Machine-learning estimates, not calculations

Q: What does estimated r2SCAN+rVV10 give for a film of hexagonal Sc$_2$O$_2$S(0001) on orthorhombic Pb$_3$O$_4$(110)?
A: The work of separation W$_{sep}$ is 0.54 J/m2.

Task: estimate the estimated r2SCAN+rVV10 result for a film of tetragonal CuAl$_2$(110) on cubic PbS(110) (remark: this method failed a lab check: work of separation).
Answer: work of separation W$_{sep}$ 1.05 J/m2

Task: estimate the estimated r2SCAN+rVV10 result for La(111)/V-terminated aluminium diboride-type VB$_2$(0001) (remark: this method has passed no lab check, and failed one on pairs that react).
Answer: work of separation W$_{sep}$ 3.08 J/m2

Q: What does estimated r2SCAN+rVV10 give for a film of D022 NbGa$_3$(101) on rhombohedral LiPb(10$\bar{1}$1)?
A: The work of separation W$_{sep}$ is 1.83 J/m2.

Task: estimate the estimated r2SCAN+rVV10 result for P63/mmc Ti2AlN(0001) on Pmmn Cu3Ge(100).
Answer: work of separation W$_{sep}$ 4.09 J/m2

Task: estimate the estimated r2SCAN+rVV10 result for CuZn(110)/tugarinovite-type MoO$_2$(010) (remark: this method has passed no lab check, and failed one on pairs that react).
Answer: work of separation W$_{sep}$ 0.9 J/m2

Task: estimate the estimated r2SCAN+rVV10 result for a film of rhombohedral PdCoO$_2$(01$\bar{1}$5) on tetragonal Nb$_{21}$S$_8$(110).
Answer: work of separation W$_{sep}$ 4.28 J/m2

Q: What does estimated r2SCAN+rVV10 give for a film of rhombohedral HgIn(01$\bar{1}$2) on cubic LiZn(110)?
A: The work of separation W$_{sep}$ is 1.56 J/m2.

Task: estimate the estimated r2SCAN+rVV10 result for a film of bcc Nb(100) on cubic Mo$_3$Si(110).
Answer: work of separation W$_{sep}$ 4.89 J/m2

Q: What does estimated r2SCAN+rVV10 give for Fd-3m Si(111) on F-43m AlAs(111)A?
A: The work of separation W$_{sep}$ is 1.7 J/m2.

Q: What does estimated r2SCAN+rVV10 give for a film of cubic FeCo(110) on rhombohedral NaInSe$_2$(10$\bar{1}$1) (remark: this method failed a lab check: work of separation)?
A: The work of separation W$_{sep}$ is 1.69 J/m2.

Q: What does estimated r2SCAN+rVV10 give for a film of B2 HoMg(100) on hexagonal La(0001)?
A: The work of separation W$_{sep}$ is 1.84 J/m2.

Q: What does estimated r2SCAN+rVV10 give for Ni(001)/berlinite-type GaPO$_4$(01$\bar{1}$2) (remark: this method failed a lab check: a work of adhesion's change between two substrates)?
A: The work of separation W$_{sep}$ is 1.7 J/m2.

Q: What does estimated r2SCAN+rVV10 give for a film of tetragonal AgYTe$_2$(100) on trigonal CaMg$_2$N$_2$(0001)?
A: The work of separation W$_{sep}$ is 0.38 J/m2.

Task: estimate the estimated r2SCAN+rVV10 result for a film of cubic PtAl(110) on tetragonal BaSrTi$_2$O$_6$(100) [perovskite (110)] (remark: this method failed a lab check: work of separation).
Answer: work of separation W$_{sep}$ 1.58 J/m2

Task: estimate the estimated r2SCAN+rVV10 result for a film of monoclinic AlGa$_3$N$_4$(010) [wurtzite (11-20)] on TiO$_2$(112) (I4$_1$/amd).
Answer: work of separation W$_{sep}$ 2.11 J/m2

Q: What does estimated r2SCAN+rVV10 give for a film of cubic TiN(100) on zinc-blende ZnTe(110) (remark: this method failed a lab check: work of separation)?
A: The work of separation W$_{sep}$ is 0.51 J/m2.

Task: estimate the estimated r2SCAN+rVV10 result for a film of tetragonal CdAs$_2$(100) on rhombohedral LaCuO$_2$(11$\bar{2}$0).
Answer: work of separation W$_{sep}$ 0.76 J/m2

Task: estimate the estimated r2SCAN+rVV10 result for a film of tetragonal TaO$_2$(100) on orthorhombic MoP$_2$(010).
Answer: work of separation W$_{sep}$ 1.43 J/m2

Task: estimate the estimated r2SCAN+rVV10 result for a film of tetragonal CrO$_2$(100) on tetragonal TiAl(110).
Answer: work of separation W$_{sep}$ 3.61 J/m2

Q: What does estimated r2SCAN+rVV10 give for a film of cubic SrS(100) on rhombohedral NaTmS$_2$(10$\bar{1}$4)?
A: The work of separation W$_{sep}$ is 0.5 J/m2.

Task: estimate the estimated r2SCAN+rVV10 result for a film of cubic LaSe(100) on cubic CuBr(110) (remark: this method failed a lab check: work of separation).
Answer: work of separation W$_{sep}$ 0.61 J/m2

Q: What does estimated r2SCAN+rVV10 give for P-31m Ta2N(10-10) on I4/mmm Pa(101)?
A: The work of separation W$_{sep}$ is 4.63 J/m2.

Task: estimate the estimated r2SCAN+rVV10 result for La(111)/rock salt-type NaF(001) (remark: this method failed a lab check: a work of adhesion's change between two substrates).
Answer: work of separation W$_{sep}$ 0.5 J/m2

Q: What does estimated r2SCAN+rVV10 give for Ca(111) on Ta2C(0001) (anti-CdI2 structure) (remark: this method has passed no lab check, and failed one on pairs that react)?
A: The work of separation W$_{sep}$ is 2.24 J/m2.

Task: estimate the estimated r2SCAN+rVV10 result for a film of cubic LaTe(100) on hexagonal InGaO$_3$(10$\bar{1}$2) (remark: this method failed a lab check: work of separation).
Answer: work of separation W$_{sep}$ 2.47 J/m2

Q: What does estimated r2SCAN+rVV10 give for a film of tetragonal MoO$_2$(101) on trigonal Er$_2$O$_2$Se(0001) (remark: this method failed a lab check: work of separation)?
A: The work of separation W$_{sep}$ is 1.68 J/m2.

Q: What does estimated r2SCAN+rVV10 give for a film of rhombohedral RbLaSe$_2$(10$\bar{1}$4) on trigonal AlPO$_4$(0001)?
A: The work of separation W$_{sep}$ is 1.23 J/m2.

Task: estimate the estimated r2SCAN+rVV10 result for Rh(111)/scheelite-type PbWO$_4$(001) (remark: this method failed a lab check: a work of adhesion's change between two substrates).
Answer: work of separation W$_{sep}$ 0.99 J/m2

Task: estimate the estimated r2SCAN+rVV10 result for Hf(0001)/Sc-terminated aluminium diboride-type ScB$_2$(11$\bar{2}$1) (remark: this method has passed no lab check, and failed one on pairs that react).
Answer: work of separation W$_{sep}$ 2.68 J/m2

Task: estimate the estimated r2SCAN+rVV10 result for a film of monoclinic Cu$_2$SiS$_3$(010) on rock-salt KI(110).
Answer: work of separation W$_{sep}$ 0.41 J/m2

Q: What does estimated r2SCAN+rVV10 give for a film of hexagonal TaB$_2$(0001) on orthorhombic RuAs$_2$(010) (remark: this method failed a lab check: work of separation)?
A: The work of separation W$_{sep}$ is 4.28 J/m2.